Estimated by a model fitted to DFT

| formula | theory | remark | work of separation [J/m2] |
|---|---|---|---|
| Fm-3m Au(111) on P-31m CaSb2O6(11-20) | surrogate r2SCAN+rVV10 | this method failed a lab check: work of separation | 1.12 |
| tetragonal Ti5Se4(110) grown on hexagonal TiB2(10-11) | surrogate r2SCAN+rVV10 | - | 1.5 |
| tetragonal Mo2B(101) grown on chalcopyrite AgAlTe2(110) | surrogate r2SCAN+rVV10 | this method failed a lab check: work of separation | 2.18 |
| P213 CoSi(110) on Fm-3m ScB12(110) | surrogate r2SCAN+rVV10 | - | 3.41 |
| tetragonal BiOI(001) grown on orthorhombic BaZnF4(110) | surrogate r2SCAN+rVV10 | - | 0.21 |
| β-BaCu4S3(021) grown on cubic CuI(100) | surrogate r2SCAN+rVV10 | - | 0.53 |
| tetragonal TiSb2(110) grown on tetragonal NbP(001) | surrogate r2SCAN+rVV10 | - | 2.97 |
| rhombohedral LaCuO3(01-12) grown on orthorhombic Cr3C2(001) | surrogate r2SCAN+rVV10 | - | 5.74 |
| cubic V3Sn(110) grown on bcc Na(110) | surrogate r2SCAN+rVV10 | - | 1.22 |
| orthorhombic BiTi8O7(010) grown on cubic La(100) | surrogate r2SCAN+rVV10 | - | 2.3 |
| orthorhombic ZrGe2(001) grown on tetragonal AgAlS2(110) | surrogate r2SCAN+rVV10 | this method failed a lab check: work of separation | 0.92 |
| tetragonal ZnSnP2(100) grown on cubic CeO2(110) | surrogate r2SCAN+rVV10 | - | 0.73 |
| cubic LaMg(110) grown on fcc Pt(100) | surrogate r2SCAN+rVV10 | - | 4.79 |
| rhombohedral NiS(02-21) grown on rhombohedral AgInO2(01-12) | surrogate r2SCAN+rVV10 | this method failed a lab check: work of separation | 0.95 |
| bcc Na(110) grown on tetragonal YB4(001) | surrogate r2SCAN+rVV10 | - | 2.26 |
| Fm-3m Co2FeAl(110) on Ibam Ba2ZnAs2(010) | surrogate r2SCAN+rVV10 | this method failed a lab check: work of separation | 1.17 |
| rhombohedral LaCuO3(10-14) grown on orthorhombic SiS2(110) | surrogate r2SCAN+rVV10 | this method failed a lab check: work of separation | 0.24 |
| hexagonal Ti2AlC(0001) grown on stannite Cu2CdGeTe4(103) | surrogate r2SCAN+rVV10 | this method failed a lab check: work of separation | 3.21 |
| monoclinic XeF3(11-1) grown on cubic BaSnO3(100) | surrogate r2SCAN+rVV10 | - | 0.72 |
| cubic LaPb3(110) grown on bcc Cr(110) | surrogate r2SCAN+rVV10 | - | 2.13 |
| rhombohedral Ni3Se2(10-11) grown on cubic CoAl2O4(100) | surrogate r2SCAN+rVV10 | this method failed a lab check: work of separation | 1.35 |
| CuZn(110)/corundum-type Al2O3(0001) stack | surrogate r2SCAN+rVV10 | this method failed a lab check: a work of adhesion's change between two substrates | 1.16 |
| RuAl(110) on TiSi2(111) (C49 structure) | surrogate r2SCAN+rVV10 | this method has passed no lab check, and failed one on pairs that react | 3.76 |
| R-3m LaSb5O12(10-14) on R-3m RbLaO2(0001) | surrogate r2SCAN+rVV10 | - | 0.61 |
| Zr(0001)/NiGe(210) stack | surrogate r2SCAN+rVV10 | this method has passed no lab check, and failed one on pairs that react | 3.43 |
| defect chalcopyrite ZnAl2Se4(100) grown on cubic FeS2(100) | surrogate r2SCAN+rVV10 | - | 0.5 |
| R-3m PtTe(0001) on Cmcm ScGe(001) | surrogate r2SCAN+rVV10 | - | 1.06 |
| cubic KBr(100) grown on rhombohedral Y6WO12(01-12) | surrogate r2SCAN+rVV10 | - | 0.7 |
| Cmc21 Sr2Nb2O7(010) on Fd-3m ZnAl2O4(110) | surrogate r2SCAN+rVV10 | - | 1.2 |
| rhombohedral GaF3(01-12) grown on layered LiNbO2(0001) | surrogate r2SCAN+rVV10 | - | 1.15 |
| CsCl-type TmTl(100) grown on tetragonal CuBSe2(101) | surrogate r2SCAN+rVV10 | this method failed a lab check: work of separation | 2.58 |
| hexagonal TaSi2(0001) grown on cubic LaPb3(111) | surrogate r2SCAN+rVV10 | - | 1.9 |